monolayer ZrS3 on Ru(10-10) was studied in ML-r2SCAN+rVV10 with HSE06 band edges (remark: this method failed a lab check), where its electron barrier equals 0.17 eV.
Within an ML model of the study of a defect (r2SCAN, against HSE06's band edges, with one trapped carrier's self-interaction removed), the Fe(S) defect in cubic Sr₃SnS₄ (I4̄3m) (remark: further charges may be stable) is found to have a defect's formation energy in mid-gap, under the growth that favours it of 3.08 eV.